{"compound": "Co4 Mn1 Ti1 Zn2", "space_group": "P4/mmm, tetragonal", "method": "ML-r2SCAN meta-GGA", "free-carrier plasma frequency [eV]": 2.67}
{"compound": "Co1 Ir2 Ni9", "space_group": "P4/mmm, tetragonal", "method": "ML-r2SCAN meta-GGA", "free-carrier plasma frequency [eV]": 4.90}